Surrogate-model predictions

crystal	method	remark	result
4H-type SiC (11−20) covered by Na (110)	estimated r²SCAN+rVV10	this method failed its lab check	interface separation energy 1.23 J/m^2
Pm-3m TmAu(110) on Pmmn Ag3Sn(100)	estimated r²SCAN+rVV10	-	work of separation per unit area 2.1 J/m^2
half-Heusler TaRuSb (100)/zinc-blende ZnTe (100)	estimated r²SCAN+rVV10	-	work of separation per unit area 1.79 J/m^2
Fddd RuGa2(111) on Cmce KO(110)	estimated r²SCAN+rVV10	-	work of separation per unit area 0.93 J/m^2
WO2 (100) covered by Ti (0001)	estimated r²SCAN+rVV10	this method has passed no lab check, and failed one on pairs that react	interface separation energy 3.79 J/m^2
monoclinic TiO (20-1)/bcc W (100)	estimated r²SCAN+rVV10	-	work of separation per unit area 3.24 J/m^2
cubic Fe3O4 (110)/orthorhombic CrB (010)	estimated r²SCAN+rVV10	-	work of separation per unit area 3.78 J/m^2
cubic BaNbO3 (100)/tetragonal FeF2 (110)	estimated r²SCAN+rVV10	this method failed a lab check: work of separation	work of separation per unit area 1.42 J/m^2